crystal & symmetry & theory & remark & result \\
\hline
rhenium in aluminum at 900 K & - & ML-r2SCAN meta-GGA & - & grain boundary segregation free energy -0.3 eV \\
Sc6Sb2As3AuSe4 & Pm & ML-r2SCAN meta-GGA & - & predicted energy gap 0.0 eV \\
rutile-type ZnF$_2$ (100)–Ta (110) interface & - & ML-r2SCAN+rVV10 & this method failed a lab check & work of separation 2.2 J/m² \\
InP/In$_{0.75}$Ga$_{0.25}$As$_{0.875}$P$_{0.125}$ (substrate: GaSb(110)) & - & ML-HSE06 + SOC & this method failed a lab check & conduction band offset of the second layer with respect to the first layer -0.3 eV \\